# ML estimates for real and hypothetical materials (not simulated directly)

Calculations on ilmenite-type CaSnO<sub>3</sub> with ML-DFT-r2SCAN yield a static k value of 10.1.

Calculations on NaLiBaTiO4 [I-4] with ML-DFT-HSE06 yield an estimated energy gap of 5.86 eV.

Calculations on InAs (100) contacted by YAu with ML-DFT-r2SCAN yield an interfacial energy σ of -0.55 J/m2.

With ML-DFT-r2SCAN, we obtain for N3 Na1 Ti2 [I4/mmm] an estimated energy gap of 0.76 eV.

With ML-DFT-r2SCAN, we obtain for Au6 Ga5 Mn1 [Immm] a bulk elastic modulus of 107 GPa.

With ML-DFT-HSE06, we obtain for amorphous (Al<sub>2</sub>O<sub>3</sub>)<sub>0.54</sub>(SiO<sub>2</sub>)<sub>0.387</sub>(Sc<sub>2</sub>O<sub>3</sub>)<sub>0.073</sub> (remark: a learned potential made the glass) an estimated energy gap including band tails of 5.53 eV.

Calculations on GaSb<sub>0.9375</sub>As<sub>0.0625</sub>/GaSb grown on Al<sub>0.5</sub>Ga<sub>0.5</sub>Sb(001) with ML-HSE06 with spin–orbit coupling (remark: this method failed a lab check) yield a ΔE<sub>v</sub> (GaAs<sub>0.0625</sub>Sb<sub>0.9375</sub> relative to GaSb) of 0.00 eV.

Calculations on Fe4Zn2N [Cmmm] with ML-DFT-r2SCAN yield a heat of formation of -0.04 eV/atom.

Calculations on a v<sub>Se</sub><sup>0</sup> center in Cd1 Se2 Sr1 [R-3m] (selenium chemical potential at its upper limit) with ML-r²SCAN+rVV10 yield a formation energy E<sub>f</sub> of 3.39 eV.

With ML-r²SCAN with HSE06 band edges, we obtain for a Zr<sub>Y</sub> center in F1 O1 Y1 [P4/nmm] (remark: further charges may be stable) a (1+/0) charge transition level above the VBM of 5.14 eV.

With ML-r²SCAN with HSE06 band edges, we obtain for a v<sub>O</sub> center in Ga1 La1 O4 Sr1 [Pca2<sub>1</sub>] (remark: further charges may be stable) a (1+/0) charge transition level above the VBM of 3.07 eV.

With ML-DFT-r2SCAN, we obtain for Ag1 S1 Sb1 Se1 [I-4] an ε<sub>elec</sub> from r2SCAN of 10.6.

Calculations on Na migration by the interstitial mechanism in NaZn2GaSe4 [I-42m] (charge: 1, path: the easiest) with ML-HSE06 on a learned potential's paths yield a barrier height for migration of 0.20 eV.

With ML-DFT-r2SCAN, we obtain for S3 Se1 Si2 [I-42d] a static k value of 6.12.

Calculations on the NiRh/a-HfO<sub>2</sub> interface, interfacial oxygen 4.5 nm⁻² with ML-DFT-r2SCAN (remark: a learned potential made the glass) yield a work per unit area to separate the interface without relaxation of 2.27 J/m2.

Calculations on the Ru<sub>3</sub>V/a-ZrO<sub>2</sub> interface, interfacial oxygen 4.5 nm⁻² with ML-DFT-r2SCAN (remark: a learned potential made the glass; this method failed a lab check) yield an effective work function of 4.58 eV.

With ML-r²SCAN+rVV10, we obtain for amorphous (Nb<sub>2</sub>O<sub>5</sub>)<sub>0.282</sub>(ZrO<sub>2</sub>)<sub>0.474</sub>(MgO)<sub>0.244</sub> (remark: a learned potential made the glass) a modulus of elasticity in tension of 106 GPa.

With ML-DFT-r2SCAN, we obtain for a Ba2 Ge1 O4(001) slab [I4/mmm] (from the bulk band edges) an ionization energy of 3.25 eV.

Calculations on monoclinic GdTaO<sub>4</sub> (001) on a tetragonal MgGeP<sub>2</sub> (110) substrate with ML-r²SCAN+rVV10 with HSE06 band edges (remark: 4f levels left out) yield a ΔE<sub>v</sub> (GdTaO<sub>4</sub> relative to MgGeP<sub>2</sub>) of -3.30 eV.

Calculations on an O<sub>N</sub> center in Ge2 N4 Ti1 [P4<sub>1</sub>22] with ML-r²SCAN with HSE06 band edges (remark: further charges may be stable) yield a (0/1-) charge transition level above the VBM of 2.17 eV.

With ML-DFT-r2SCAN, we obtain for Pa6Al6In3NiAu2 [P63/mmc] a bulk elastic modulus of 104 GPa.

With an ML model of a learned potential, we obtain for amorphous Ga48Sb52 a mass density (ρ) of 5.30 g/cc.

With ML-r²SCAN+rVV10, we obtain for amorphous (SiO<sub>2</sub>)<sub>0.765</sub>(B<sub>2</sub>O<sub>3</sub>)<sub>0.117</sub>(Al<sub>2</sub>O<sub>3</sub>)<sub>0.117</sub> (remark: a learned potential made the glass) a modulus of elasticity in tension of 62 GPa.

Calculations on an Ir1 Mo1 P1(210) slab [Pnma] with ML-RPBE yield a RPBE ΔE<sub>ads</sub>(*O) of -0.25 eV.